* Nb6CoAl (Pm-3): ML-r²SCAN elastic shear modulus 80 GPa
* triclinic Al$_{2}$SiO$_{5}$ (P$\bar{1}$), B atom occupying a Si lattice site: ML-r2SCAN with HSE06 band edges (remark: further charges may be stable) (0/1-) defect level above the top of the valence band 2.22 eV
* Sc5Pb3 on ZnO(000-1): ML-r2SCAN with HSE06 band edges (remark: this method failed a lab check) Φ$_{Bn}$ -0.12 eV
* monolayer InSe on 1T-TaSe2: ML-r2SCAN+rVV10 with HSE06 band edges (remark: this method failed a lab check) Φ$_{Bn}$ 0.84 eV